Estimated by a model fitted to DFT

hafnium zirconium oxide (HfZrO₄) (Pc), O-Te pair (Oᵢ–Te_O), chemically ordered alloy
functional: ML-predicted HSE06
binding energy (positive if they attract) (Te_O(+4) + O_i(0) → Te_O–O_i(+4)): 2.52 eV

baddeleyite-type HfO₂, Mn-Hf pair (Mn_Hf–Hf_O)
functional: estimated HSE06
binding energy (positive if they attract) (Hf_O(+6) + Mn_Hf(0) → Hf_O–Mn_Hf(+6)): 1.44 eV

C (Fd3̄m), Li-H pair (Liᵢ–Hᵢ)
functional: ML-predicted HSE06
binding energy (positive if they attract) (H_i(0) + Li_i(+1) → H_i–Li_i(+1)): 1.02 eV

4H-SiC (P63mc), N on C's site next to interstitial Co
functional: ML-HSE06
binding energy (positive if they attract) (Fermi level at mid-gap): -0.52 eV

cubic AsB, Be-W pair (Beᵢ–W_B)
functional: ML-HSE06
binding energy (positive if they attract) (W_B(0) + Be_i(0) → W_B–Be_i(0)): 0.52 eV

indium gallium zinc oxide (InGaZnO₄) (P2/m), S-Ca pair (S_O–Ca_Zn), chemically ordered alloy
functional: estimated HSE06
binding energy (positive if they attract) (Fermi level at the valence band's top): 0.2 eV

h-BN, Sc-Al pair (Sc_B–Al_B)
functional: ML-estimated HSE06
binding energy (positive if they attract) (Al_B(0) + Sc_B(0) → Al_B–Sc_B(0)): 0.09 eV

wurtzite AlN, N-Lu pair (Nᵢ–Lu_Al)
functional: surrogate HSE06
binding energy (positive if they attract) (Lu_Al(0) + N_i(0) → Lu_Al–N_i(0)): 0.54 eV

α-Al₂O₃ (R3̄c), H-Cd pair (Hᵢ–Cd_Al)
functional: ML-estimated HSE06
binding energy (positive if they attract) (Fermi level at the valence band's top): 0.14 eV

hafnon (HfO₄Si), P-Mg pair (P_Si–Mg_Hf)
functional: estimated HSE06
binding energy (positive if they attract) (Mg_Hf(-2) + P_Si(+1) → Mg_Hf–P_Si(-1)): 0.94 eV

zinc-blende SZn, Cl-Cl pair (Cl_S–Cl_S)
functional: ML-predicted HSE06
binding energy (positive if they attract) (between neutral defects): 0 eV

bixbyite In₂O₃ (Ia3̄), K-C pair (Kᵢ–C_O)
functional: surrogate HSE06
binding energy (positive if they attract) (C_O(+6) + K_i(+1) → C_O–K_i(+7)): -1.76 eV